Estimated by a model fitted to DFT

- cubic Sr3BiN (110)/trigonal SrZn2P2 (0001) interface: estimated r2SCAN+rVV10 work of interfacial separation 1.2 J/m2
- hexagonal Pt2Si3 (0001)/tetragonal TaAs (001) interface: estimated r2SCAN+rVV10 work of interfacial separation 4 J/m2
- orthorhombic Hf3AlN (001)/cubic ErMg (100) interface: estimated r2SCAN+rVV10 work of interfacial separation 2.6 J/m2
- Co(0001) on V-ended SrVO3(001) (cubic perovskite structure): estimated r2SCAN+rVV10 (remark: this method has passed no lab check, and failed one on pairs that react) work of separation (WoS) 2 J/m2
- orthorhombic TiB (210)/cubic Cs (100) interface: estimated r2SCAN+rVV10 work of interfacial separation 0.9 J/m2
- hexagonal MgB2 (10-11)/rhombohedral RbHoO2 (0001) interface: estimated r2SCAN+rVV10 (remark: this method failed a lab check: work of separation) work of interfacial separation 0.3 J/m2
- P21/m Nb2Se3(10-1) on P-3m1 Rb2PtC2(10-10): estimated r2SCAN+rVV10 (remark: this method failed a lab check: work of separation) work of interfacial separation 0.4 J/m2
- cubic PdCu3 (100)/cubic CdO (100) interface: estimated r2SCAN+rVV10 (remark: this method failed a lab check: work of separation) work of interfacial separation 1.6 J/m2
- tetragonal Cu2ZnGeS4 (001)/tetragonal ZnAl2Te4 (100) interface: estimated r2SCAN+rVV10 work of interfacial separation 0.3 J/m2
- cubic TiTc (110)/orthorhombic Ca2Si (011) interface: estimated r2SCAN+rVV10 (remark: this method failed a lab check: work of separation) work of interfacial separation 2.1 J/m2
- trigonal HfTe2 (0001)/trigonal ThCu2P2 (0001) interface: estimated r2SCAN+rVV10 (remark: this method failed a lab check: work of separation) work of interfacial separation 0.8 J/m2
- cubic TiW (100) [bcc (100)]/cubic TbAs (100) interface: estimated r2SCAN+rVV10 work of interfacial separation 2.5 J/m2
- cubic Pt (111)/cubic HfMo2 (110) interface: estimated r2SCAN+rVV10 work of interfacial separation 6.1 J/m2
- Cmcm ScGe(001) on P63/mmc Lu(0001): estimated r2SCAN+rVV10 work of interfacial separation 2.5 J/m2
- P63mc MoN(10-10) on Pnma GdScO3(100): estimated r2SCAN+rVV10 (remark: this method failed a lab check: work of separation) work of interfacial separation 2 J/m2
- Fm-3m Co2MnSi(111) on P4/nmm ThOS(001): estimated r2SCAN+rVV10 (remark: this method failed a lab check: work of separation) work of interfacial separation 1.7 J/m2